Learned estimates of DFT results:

According to ML-r²SCANh, B3AsO6 (No. 15) has a high-frequency dielectric constant of 2.81.
According to ML-DFT-r2SCAN, non-crystalline 37La2O3–63SiO2 (mol%) (remark: a learned potential made the glass) has an estimated energy gap including band tails of 4.50 eV.
At the ML-DFT-r2SCAN level, GdDyO3 (No. 185) shows an electron band mass of 0.74 m0.
At the ML-DFT-r2SCAN level, a neutral O vacancy in KMg2V4Si8O24 (C2/m) (O-rich) shows an energy of formation of 5.49 eV.
At the ML-r²SCAN+rVV10 with HSE06 band edges level, CuPd(110) on MgWO4(010) (wolframite structure) shows an n-SBH of 1.14 eV.
According to ML-DFT-r2SCAN, Nb3Sb on amorphous SiO2 (remark: a learned potential made the glass) has an unrelaxed interfacial separation energy per unit area of 0.48 J/m2.
At the ML-r²SCAN with hybrid band edges level, the a-LuPO4/4H-SiC interface (remark: a learned potential made the glass; this method failed a lab check) shows a conduction band offset ΔE_c (positive if lower in the semiconductor) of 2.71 eV.
At the ML-r²SCAN+rVV10 with HSE06 band edges level, Co(0001) on Y2Si2O7(110) (thortveitite structure) shows an n-SBH of 2.48 eV.
At the ML-DFT-r2SCAN level, LiClO4·In2O (No. 15) (remark: without LO-TO splitting) shows a maximum zone-center phonon frequency (no LO-TO splitting) of 854 cm-1.
According to ML-DD-RSH-CAM, a N substitutional on S in La3ZnAlS7 (No. 173) (remark: further charges may be stable) has a transition level ε(-/0) measured from the VBM of 0.93 eV.
According to ML-DFT-r2SCAN, a-Co56B35Fe9 (remark: a learned potential made the glass; the modulus is about 15% above a fully relaxed glass's) has an E-modulus of 214 GPa.
According to ML-RPBE, the (101) facet of LaMgSn (No. 62) has a H adsorption energy (RPBE) of -0.69 eV.
At the ML-DFT-HSE06 level, Au2SiO3 (No. 9) shows a formation energy from the elements of -1.26 eV atom⁻¹.
According to ML-DFT-r2SCAN, mercury(II) selenide (No. 63) (remark: without LO-TO splitting) has a maximum zone-center phonon frequency (no LO-TO splitting) of 187 cm-1.
At the ML-DFT-r2SCAN level, the (001) facet of Rb2ZnO2 (No. 72) shows an IP of 2.00 eV.
According to ML-DFT-r2SCAN, Zn3Ga8Si6Sb2W4 (No. 224) has a plasma frequency of 2.24 eV.
According to ML-DFT-r2SCAN, the (01-18) facet of Zr3Cu4In (No. 166) has a ΔE_H2O* (r2SCAN) of -1.03 eV.
According to ML-DFT-r2SCAN, LaCaMgZn (No. 216) has a plasma frequency of 3.73 eV.
At the ML-DFT-r2SCAN level, SrZr4 (I4/mmm) shows a ħω_p (r²SCAN) of 3.04 eV.
According to ML-r²SCAN+rVV10, the (0001) facet of CuBi4Te2 (No. 156) has an E_surf of 0.21 J/m2.
According to ML-r²SCAN+rVV10 with HSE06 band edges, a Se-site vacancy in Mg18Si10Te33Se3 (No. 12) (in the growth environment that most promotes this defect) (remark: further charges may be stable) has an energy of defect formation with the Fermi level at the gap centre of 1.85 eV.
According to ML-r²SCAN with HSE06 band edges, NbRh on a Ga2AsP(001) substrate (remark: this method failed a lab check) has an n-SBH of 0.99 eV.
According to ML-DFT-r2SCAN, Sr2SnNi6 (No. 164) has a plasma frequency of 2.68 eV.
According to ML-r²SCAN+rVV10 with HSE06 band edges, N on Se's site in CdAlAsSe (R3m) (in the growth that favours it most) (remark: further charges may be stable) has an energy of defect formation with the Fermi level at the gap centre of 2.80 eV.